Estimates for ideal, clean interfaces

## P6_3/mmc Pm(0001) on top of Pnma LaCrO3(100)
estimated r2SCAN+rVV10 results
remark: this method failed a lab check: work of separation
interfacial work of separation: 2.4 J/m^2

## Fm-3m Li3Sb(111) on top of C2/m Ga4GeO8(20-1)
estimated r2SCAN+rVV10 results
interfacial work of separation: 1.1 J/m^2

## C2/m TaAs2(20-1) on P63/mmc Ti3AlC2(0001)
estimated r2SCAN+rVV10 results
interfacial work of separation: 4 J/m^2

## Fm-3m TiN(100) on top of C2/m Ni3Sn4(100)
estimated r2SCAN+rVV10 results
interfacial work of separation: 2.1 J/m^2

## P6/mmm SrAg5(10-10) on Fm-3m Pb(110)
estimated r2SCAN+rVV10 results
interfacial work of separation: 1.3 J/m^2

## I4/mmm Mn3Ga(001) on top of Pm-3m CsAu(100)
estimated r2SCAN+rVV10 results
remark: this method failed a lab check: work of separation
interfacial work of separation: 1.2 J/m^2

## Cmcm SrSn(010) on top of Immm Li2PdO2(011)
estimated r2SCAN+rVV10 results
remark: this method failed a lab check: work of separation
interfacial work of separation: 1.1 J/m^2

## Im-3m V(110) on top of Pm-3n Nb3Pt(111)
estimated r2SCAN+rVV10 results
interfacial work of separation: 4.6 J/m^2